Estimates for ideal, clean interfaces

compound  functional  remark  work of separation W$_{sep}$ [J m-2]
cubic BaNbO$_3$ (110) grown on cubic ScAl$_3$ (111)  ML-estimated r2SCAN+rVV10  -  1.5
half-Heusler HoAuSn (110) grown on tetragonal BiOCl (001)  ML-estimated r2SCAN+rVV10  -  0.7
cubic TaIr$_3$ (110) grown on cubic Cu$_3$TaS$_4$ (110)  ML-estimated r2SCAN+rVV10  this method failed a lab check: work of separation  2.4
bcc Mo (111) grown on trigonal Pd$_3$P$_2$S$_8$ (0001)  ML-estimated r2SCAN+rVV10  this method failed a lab check: work of separation  2.3
P4/mmm TiAl(101) on P42/mbc SeO2(100)  ML-estimated r2SCAN+rVV10  this method failed a lab check: work of separation  2.9
fcc Pd (111) grown on trigonal SiO$_2$ (10$\bar{1}$0)  ML-estimated r2SCAN+rVV10  this method failed a lab check: work of separation  2.3
Fm-3m Co(110) on F-43m AlP(111)B  ML-estimated r2SCAN+rVV10  this method failed a lab check: work of separation  3.3
fluorite-type NiSi$_2$ (111) grown on orthorhombic CsS (010)  ML-estimated r2SCAN+rVV10  this method failed a lab check: work of separation  0.7
Fd-3m TiW(100) [bcc (100)] on Pnma BaH2(011)  ML-estimated r2SCAN+rVV10  this method failed a lab check: work of separation  1.6
Fm-3m NbC(100) on I4/mmm In(001)  ML-estimated r2SCAN+rVV10  -  1.4
Zr(0001) on Mo2N(101) (anti-anatase structure)  ML-estimated r2SCAN+rVV10  this method has passed no lab check, and failed one on pairs that react  4.8
hexagonal PbI$_2$ (0001) [4H polytype] grown on tetragonal Cu$_2$ZnGeSe$_4$ (001)  ML-estimated r2SCAN+rVV10  -  0.3
hexagonal TiSe (10$\bar{1}$0) grown on orthorhombic BaMgF$_4$ (010)  ML-estimated r2SCAN+rVV10  this method failed a lab check: work of separation  0.3
I-43d Th3Sb4(110) on I4/mmm Th2N2Te(102)  ML-estimated r2SCAN+rVV10  -  1
hexagonal Zr (10$\bar{1}$0) grown on monoclinic Nb$_2$Se$_3$ (10$\bar{1}$)  ML-estimated r2SCAN+rVV10  -  2.3
spinel ZnRh$_2$O$_4$ (100) grown on tetragonal Ba$_3$In$_2$O$_6$ (001)  ML-estimated r2SCAN+rVV10  -  1.8